{"formula": "tetragonal C14H6N6Se", "sg": "I-4", "xc": "ML-r2SCAN", "average electron effective mass [m0]": 5.3}
{"formula": "film of largely disordered PbTi on amorphous HfSiO4", "xc": "ML-r2SCAN", "remark": "a learned potential made the glass", "work of adhesion W_ad for rigid separation [J/m^2]": 0.93}